Estimated by a model fitted to DFT

Compound	Symmetry	System	Theory	Result
rutile GeO2	P42/mnm	Mg on Ge's site next to Se on O's site	estimated DFT-HSE06	binding energy Eb (isolated defects minus complex) for (Mg_Ge-Se_O)⁰ from Mg_Ge⁻¹ + Se_O⁺¹ 2.02 eV
Ge	-	Kᵢ–Hᵢ complex	ML-DFT-HSE06	binding energy Eb (isolated defects minus complex) for Fermi level at the conduction band minimum 0.82 eV
GaN	-	Cl_N–As_N complex	ML-estimated DFT-HSE06	binding energy Eb (isolated defects minus complex) for (As_N-Cl_N)⁰ from As_N⁰ + Cl_N⁰ 0.15 eV
bixbyite In₂O₃	Ia-3	S_O–Na_In complex	ML-estimated DFT-HSE06	binding energy Eb (isolated defects minus complex) for (Na_In-S_O)⁺⁴ from Na_In⁰ + S_O⁺⁴ 5.18 eV
ZnO	-	Hᵢ–Ti_Zn complex	estimated DFT-HSE06	binding energy Eb (isolated defects minus complex) for (Ti_Zn-Hᵢ)⁺² from Ti_Zn⁺¹ + Hᵢ⁺¹ -0.58 eV
zinc-blende AlAs	F-43m	P on As's site next to interstitial Ni	ML-DFT-HSE06	binding energy Eb (isolated defects minus complex) for (P_As-Niᵢ)⁰ from P_As⁰ + Niᵢ⁰ 0.18 eV
InP	-	Oᵢ–Si_P complex	ML-predicted DFT-HSE06	binding energy Eb (isolated defects minus complex) for Fermi level at the conduction band minimum 0.22 eV
2H-WSe₂	P6₃/mmc	O_Se–In_W complex	ML-estimated DFT-HSE06	binding energy Eb (isolated defects minus complex) for (In_W-O_Se)⁰ from In_W⁰ + O_Se⁰ 0.46 eV
beta-Ga₂O₃	C2/m	Niᵢ–Sc_Ga complex	surrogate DFT-HSE06	binding energy Eb (isolated defects minus complex) for Fermi level at the conduction band minimum 0.19 eV
baddeleyite (ZrO₂)	-	Lu_Zr–Ga_Zr complex	ML-predicted DFT-HSE06	binding energy Eb (isolated defects minus complex) for neutral pair from neutral constituents 1.42 eV
ferroelectric orthorhombic HfO₂	-	Liᵢ–Y_Hf complex	ML-DFT-HSE06	binding energy Eb (isolated defects minus complex) for (Y_Hf-Liᵢ)⁻² from Y_Hf⁻¹ + Liᵢ⁻¹ 0.12 eV
diamond cubic Si	Fd-3m	interstitial H next to interstitial Mn	ML-predicted DFT-HSE06	binding energy Eb (isolated defects minus complex) for neutral pair from neutral constituents 2.22 eV
zinc-blende GaSb	F-43m	La on Ga's site next to a vacancy of Ga	estimated DFT-HSE06	binding energy Eb (isolated defects minus complex) for neutral pair from neutral constituents 0.58 eV
alpha-quartz SiO₂	-	Sc_Si–Mg_Si complex	estimated DFT-HSE06	binding energy Eb (isolated defects minus complex) for neutral pair from neutral constituents 2.72 eV
GaAs	-	Ge_Ga–As_Ga complex	ML-estimated DFT-HSE06	binding energy Eb (isolated defects minus complex) for (As_Ga-Ge_Ga)⁺² from As_Ga⁺¹ + Ge_Ga⁺¹ -0.25 eV
zinc-blende SiGe	F-43m	C on Si's site next to N on Ge's site, an ordered alloy	ML-predicted DFT-HSE06	binding energy Eb (isolated defects minus complex) for neutral pair from neutral constituents 0.37 eV